| Compound | Method | Remark | Separation work [J/m^2] |
|---|---|---|---|
| TiSi2(010) (C54 type)–Al3Sc(111) interface | ML-r2SCAN+rVV10 | this method failed a lab check | 2.53 |
| B-ended aluminium diboride-structured TiB2(0001)–Pd(111) interface | ML-r2SCAN+rVV10 | this method failed a lab check | 4.51 |
| bixbyite-structured Sc2O3(110)–TiN(001) interface | ML-r2SCAN+rVV10 | this method failed a lab check | 1.30 |
| Ni(001) on ZrC(001) (rock salt structure) | ML-r2SCAN+rVV10 | this method failed a lab check | 3.31 |
| orthorhombic perovskite-structured SrHfO3(001)–Sn(100) interface | ML-r2SCAN+rVV10 | this method failed a lab check | 0.83 |
| β-YF3-structured YF3(010)–Cu3Au(111) interface | ML-r2SCAN+rVV10 | this method failed a lab check | 0.39 |
| Tl(0001) on TaN-ended Ta2N(−12−11) (ε-Fe2N structure) | ML-r2SCAN+rVV10 | this method failed a lab check | 1.76 |
| Cd(0001) on TaB(101) (CrB structure) | ML-r2SCAN+rVV10 | this method failed a lab check | 2.06 |
| TiSi2(010) (C49 type)–Sc(0001) interface | ML-r2SCAN+rVV10 | this method failed a lab check | 3.57 |
| ζ-Fe2N-structured Mo2C(110)–Bi(0001) interface | ML-r2SCAN+rVV10 | this method failed a lab check | 1.99 |
| rhenium diboride-structured ReB2(11−20)–Ni(111) interface | ML-r2SCAN+rVV10 | this method failed a lab check | 5.03 |
| ruthenium diboride-structured OsB2(210)–Au(111) interface | ML-r2SCAN+rVV10 | this method failed a lab check | 2.42 |
| FeSi-structured CoSi(110)–Ru(0001) interface | ML-r2SCAN+rVV10 | this method failed a lab check | 4.27 |
| wurtzite-structured BeO(11−20)–Ag(001) interface | ML-r2SCAN+rVV10 | this method failed a lab check | 0.52 |
| scheelite-structured LiYF4(101)–Rh(111) interface | ML-r2SCAN+rVV10 | this method failed a lab check | 0.54 |
| Sc(0001) on LiF(001) (rock salt structure) | ML-r2SCAN+rVV10 | this method failed a lab check | 0.40 |
| V-ended aluminium diboride-structured VB2(0001)–Co(0001) interface | ML-r2SCAN+rVV10 | this method failed a lab check | 5.30 |
| B-type pentoxide-structured Ta2O5(110)–Mo(110) interface | ML-r2SCAN+rVV10 | this method failed a lab check | 1.70 |
| Pt(111) on MoN(0001) (δ-MoN structure) | ML-r2SCAN+rVV10 | this method failed a lab check | 2.98 |
| orthorhombic perovskite-structured NaTaO3(010)–La(111) interface | ML-r2SCAN+rVV10 | this method failed a lab check | 1.24 |
| W(110) on ZrO2(111) (baddeleyite structure) | ML-r2SCAN+rVV10 | this method failed a lab check | 1.85 |
| BN(0001) (layered boron nitride type)–Nb(110) interface | ML-r2SCAN+rVV10 | this method failed a lab check | 0.65 |
| zircon-structured YVO4(100)–K(110) interface | ML-r2SCAN+rVV10 | this method failed a lab check | 0.73 |
| Al-ended 211 MAX-structured Ti2AlC(0001)–NiAl(110) interface | ML-r2SCAN+rVV10 | this method failed a lab check | 2.91 |